ML-r2SCANh predicts that CdSiN2 [Pna21] has an atomic volume of 11.7 Å3/atom.
ML-DFT-HSE06 gives monoclinic Cd₂ZnTe₃O₁₂ [#12] an atomic volume of 12.5 Å3/atom.